Surrogate-model predictions

| compound | system | theory | remark | (+3/+1) level relative to the valence band maximum [eV] |
|---|---|---|---|---|
| monoclinic hafnium oxide | S–Y complex (S_O–Y_Hf) | ML-estimated HSE06 | shallow levels aren't counted | 1.7 |